Surrogate-model predictions

compound, method, remark, result
P63/mmc Ru(0001) on Pm-3m Ni3Ge(111), surrogate r2SCAN+rVV10, -, ideal work of separation (W_sep) 4.5 J/m²
Ta(110)/ZrB2(0001), surrogate r2SCAN+rVV10, -, ideal work of separation (W_sep) 6.2 J/m²
VB(010)/TiAl(001), surrogate r2SCAN+rVV10, -, ideal work of separation (W_sep) 5.5 J/m²
film of In(101) on YAlO3(010), surrogate r2SCAN+rVV10, this method failed a lab check: a work of adhesion's change between two substrates, separation work 1.4 J/m²